Estimates from a network trained on simulations:

AlP0.5As0.5/Al0.875In0.125P interface grown on GaAs(110)
functional: ML-HSE06 with spin–orbit coupling
remark: this method failed a lab check
hole barrier from the first layer into the second: 0.14 eV

SrLaGdLuBiSb [No. 99]
functional: ML-r²SCAN+rVV10
bulk modulus: 49.3 GPa

Ag2IrBSe4 [I-4], Ir on Ag's site, in the growth that favours it most
functional: ML-r²SCAN with HSE06 band edges
remark: further charges may be stable
formation energy with Fermi level in mid gap: 2.64 eV

SnYCu10 [No. 47]
functional: ML-DFT-r2SCAN
plasma frequency: 5.21 eV

ZnO (10-10) contacted by TiOs
functional: ML-DFT-r2SCAN
interface energy: -0.14 J/m²

CdZn3O4 [P3m1]
functional: ML-DFT-r2SCAN
electronic permittivity: 5.17

ordered CaSe0.25S0.75 [No. 11]
functional: ML-r²SCAN and r²SCAN+rVV10
static dielectric constant: 10.8

hexagonal Zr2N2S (0001)/monoclinic SrAl4O7 (110) interface
functional: ML-r²SCAN+rVV10
remark: this method failed a lab check
work of separation: 1.70 J/m²